Estimated by a model fitted to DFT

Calculations on Ga_{Ti}-Coᵢ in anatase titanium(IV) oxide with ML-predicted HSE06 (remark: shallow levels aren't counted) yield a transition level above valence band (+1/0) of 2.95 eV.

Calculations on N_{O}-Coᵢ in cubic scandium sesquioxide with estimated HSE06 yield a binding energy (positive if they attract) (N_O(+2) + Co_i(+2) → N_O–Co_i(+4)) of -0.48 eV.